According to ML-r2SCAN+rVV10, R3m GeTe(11-20) on C2/m AlWO4(20-1) (remark: this method failed a lab check) has a work of separation of 0.50 J/m².
According to ML-HSE06, Te-site F in ZrGeTe4 in Cmc2_1 (remark: further charges may be stable) has a transition level above valence band (+1/0) of 0.70 eV.
At the ML-r2SCAN level, Y9SnTe3Ir3Au8 in I4/mmm shows a shear modulus of 34.4 GPa.
According to ML-r2SCAN with HSE06's shift, amorphous Ge33As23S22Se22 (remark: a learned potential made the glass; this method failed a lab check) has an estimated Tauc gap of 1.18 eV.
According to ML-r2SCAN+rVV10, TlH2Cl in R-3m has a mean electron mass of 0.44 m_e.
At the ML-r2SCAN level, a (100) slab of Ru2Pt2AlSi in P2_1/m shows a work function of 4.79 eV.
At the ML-r2SCAN level, a (001) slab of Nb9Al3SnSb3 in Pm shows a surface energy of 1.66 J/m2.
According to ML-r2SCAN with HSE06 band edges, Li on Sr's site in Sr3Mg2Cu2P4 in P-3m1 (remark: further charges may be stable) has a transition level above valence band (0/-1) of 0.02 eV.
At the ML-HSE06 + spin-orbit coupling level, CdS0.875Se0.125/In0.6875Ga0.3125P on GaAs(001) (remark: this method failed a lab check) shows a hole barrier from the first layer into the second of -0.78 eV.
At the ML-r2SCAN level, Ti alloyed with Cl (T = 600 K) shows a free energy of segregation to grain boundaries of -0.38 eV.
According to ML-r2SCAN, from the Fermi surface, V3Ag in Cmcm has a mean plasma frequency of 2.88 eV.
According to ML-r2SCAN, Mn5Zn in P4/mmm has a phonon-limited resistivity at 300 K of 33.3 μΩ cm.
According to ML-r2SCAN+rVV10 with HSE06 band edges, a Pm-3m NdCd (110) contact to F-43m BN (110) (remark: this method failed a lab check; 4f levels left out) has an electron barrier of 2.53 eV.
According to ML-r2SCAN, Cu3P in Pmmn has an energy of formation of -0.02 eV/atom.
At the ML-r2SCAN+rVV10 level, a Zn (0001) coating on B-terminated Ta2B (001) (CuAl2 type) (remark: this method failed a lab check) shows a work of separation of 2.46 J/m².
At the ML-r2SCAN with HSE06 band edges level, Er5Si3 in contact with Si (111), with Ba segregated at the interface (remark: this method failed a lab check; 4f levels left out) shows an electron barrier of 0.35 eV.
According to ML-r2SCAN, Pt4Cu5 in P321 has an estimated band gap of 0.00 eV.
According to ML-r2SCAN, a (101) slab of BeHf2Ga3 in Imm2 has an adsorption energy of H by r2SCAN of -0.71 eV.
According to ML-r2SCAN, LiCu3Ge in P2_1/m has an energy of formation of -0.08 eV/atom.
At the ML-r2SCAN with hybrid band edges level, a-Ti0.9Y0.1O1.19N0.51 on top of GaN (remark: a learned potential made the glass; this method failed a lab check) shows an electron barrier of 0.13 eV.
At the ML-r2SCAN+rVV10 with HSE06 band edges level, Te-site F in BaTeS3 in Pnma (growth conditions giving the lowest defect formation energy) (remark: further charges may be stable) shows a formation energy with Fermi level in mid gap of 1.31 eV.
According to ML-r2SCAN, Sr9Y2Am4Br6O13 in P-1 has a static permittivity of 14.9.
According to ML-r2SCAN+rVV10, ZrF4 in P-1 has a hole mass of 6.4 m_e.
At the ML-r2SCAN+U level, CsMgAsO4 in R-3 shows an energy of formation of -2.19 eV/atom.
At the ML-r2SCAN+rVV10 with HSE06 band edges level, a P6_3/mmc Nb2GaC (0001) contact to P4_2/mnm ZnSb2O6 (101) (remark: this method failed a lab check) shows an electron barrier of -0.42 eV.
At the ML-r2SCAN level, RbKMgH4 in Cmcm shows a hole mass of 1.40 m_e.
At the ML-r2SCAN level, amorphous 57SiO2–31.3GeO2–11.7Y2O3 (mol%) (remark: a learned potential made the glass) shows a static dielectric constant of 7.09.
According to ML-r2SCAN, a VMo gate electrode on a-HfO2 (remark: a learned potential made the glass; this method failed a lab check) has an effective work function of 3.81 eV.
According to ML-r2SCAN+rVV10, C12H8FeN10 in Pm has a mean electron mass of 7.3 m_e.
According to ML-r2SCAN, Al7Ta3N12 in P31m (remark: without LO-TO splitting) has a top optical phonon of 887 cm-1.
At the ML-r2SCAN level, PtO2 in P4_12_12 (T/K = 300) shows an isotopically pure lattice thermal conductivity of 81 W/(m K).
At the ML-r2SCAN level, K4LiNb5O15 in Pm shows a static permittivity of 69.